ML-r²SCAN+rVV10 with HSE06 band edges predicts that YVO4(110) covered by Zn(0001) has an electron barrier of 0.31 eV.

ML-HSE06 + SOC predicts that the InAlP (81.25% In)/In0.1875Al0.8125As0.6875Sb0.3125 heterojunction on a (110) InP substrate (remark: this method failed a lab check) has an electron barrier from the first layer into the second of 0.48 eV.

ML-r2SCAN predicts that a film of AlPd on amorphous HfSiO4 (remark: a learned potential made the glass) has a unrelaxed work of separation of 0.91 J/m².

ML-r2SCAN predicts that the a-SiO2/a-HfO2 interface with Be–Tl oxide interlayer (cation ratio 75:25) (remark: a learned potential made the glass; this method failed a lab check; the HfO2 is largely crystalline) has a threshold shift of -0.296 V.